AsCu₂S₄Se₅Ta (space group P-42m)
functional: ML-r2SCAN+rVV10
incompressibility: 24.3 GPa

RbNa7(C2O4)4 (space group P1)
functional: ML-r2SCAN+rVV10
formation enthalpy: -1.65 eV/atom